Neural-network predictions for materials that may not exist:

amorphous Ge59P7Se27Te7 was studied in ML-r²SCAN+rVV10 (remark: a learned potential made the glass), where its density equals 4.9 g/cm^3.
Within ML-r²SCAN+U, the (11-22) surface of K3HoSi2O7 (P63/mcm) (from the bulk band edges) (remark: 4f levels left out) is found to have an E_vac − E_VBM of 5.1 eV.
Within ML-DFT-r2SCAN, the interface between Mo₃Ir and HfO₂ (remark: a learned potential made the glass; this method failed a lab check) is found to have an effective metal work function of 4.0 eV.
A neutral S vacancy in HfMg12ZrS16 (P-1) (S-rich) was studied in ML-DFT-r2SCAN, where its formation energy equals 4.4 eV.
Within ML-DFT-r2SCAN, amorphous Si76Zr13Y11 oxide (remark: a learned potential made the glass) is found to have a formation energy per atom (ΔE_f) of -3.1 eV atom⁻¹.
Within ML-DFT-r2SCAN, Ga₄Si₉Sr₂Ti₃ (I4/mmm, No. 139) is found to have a predicted energy band gap of 0.0 eV.
C₁₅N₁₆W (Im3̄m, No. 229) was studied in ML-DFT-r2SCAN, where its modulus of rigidity equals 7 GPa.
Within ML-r²SCAN+U and HSE06, FeIn₂O₄ (I4₁/amd, No. 141) is found to have a static dielectric constant of 11.
amorphous Ge45S43Se12 was studied in ML-DFT-r2SCAN (remark: a learned potential made the glass), where its total dielectric constant (electronic + ionic) equals 15.
LuN₂Re (I4̄2d, No. 122) was studied in ML-DFT-r2SCAN, where its modulus of rigidity equals 60 GPa.
Within ML-r²SCAN+rVV10, amorphous Ge₃₅Se₃₅Bi₃₀ (remark: a learned potential made the glass) is found to have a density of 6.0 g/cm^3.
Within an ML model of the study of a defect (r²SCAN+rVV10, against HSE06's band edges, with one trapped carrier's self-interaction removed), a Pb dopant on a Sn site (Pb_Sn) in K₂Se₂Sn (P2₁/c, No. 14) (remark: further charges may be stable) is found to have an E_f(defect) at E_F = (E_V + E_C)/2 for the most favorable chemical potentials of 0.0 eV.
Within ML-DFT-HSE06, Br₂FNPr₂ (Ibam, No. 72) (remark: 4f levels left out) is found to have a predicted energy band gap of 4.0 eV.
AgCd₂InS₄ (Pmn2₁, No. 31) was studied in ML-DFT-r2SCAN, where its electronic dielectric permittivity ε_el (r2SCAN meta-GGA) equals 5.8.
ordered BeTe₀.₈₇₅Se₀.₁₂₅ (Pm3̄m, No. 221) was studied in ML-r²SCAN+rVV10 (remark: without LO-TO splitting), where its highest phonon wavenumber at q = 0 (without LO–TO splitting) equals 536 cm^-1.
PbZr₀.₇₅Sn₀.₂₅O₃/La₀.₅Y₀.₅Sc₀.₇₅In₀.₂₅O₃ grown on PbHfO₃(001) was studied in an ML model of a dielectric-dependent hybrid with spin–orbit coupling (remark: this method failed a lab check), where its valence band offset of the first layer with respect to the second layer equals 0.7 eV.